Within ML-r2SCAN, Ba4Cr5ReGe6C6 in #2 (remark: without LO-TO splitting) is found to have a top zone-centre optical mode of 989 cm⁻¹. Within ML-r2SCAN with HSE06 band edges, Mg on Ge's site in CuMgGeVO6 in P-1 (remark: further charges may be stable) is found to have a (0/−1) acceptor level above the valence band of 0.63 eV.